Surrogate-model predictions

surrogate r2SCAN+rVV10 run on film of R-3m Ba2NF (10-14) on Fd-3m ZnGa2O4 (100) finished: ideal work of separation = 1.9 J/m2